Estimates for ideal, clean interfaces

We ran ML-predicted r2SCAN+rVV10 on a Rh₂P (110) [Fm3̄m]/NaScO₂ (101̄4) [R3̄m] stack (remark: this method failed a lab check: work of separation) and found that its W_sep is 0.6 J/m².